Machine-learning estimates, not calculations

| Formula | Functional | Interfacial work of separation [J/m2] |
|---|---|---|
| cubic SiC2N4 (110)/hexagonal TlInS2 (0001) | ML-estimated r2SCAN+rVV10 | 0.17 |
| cubic ZrC (100)/cubic LaMg (100) | ML-estimated r2SCAN+rVV10 | 1.81 |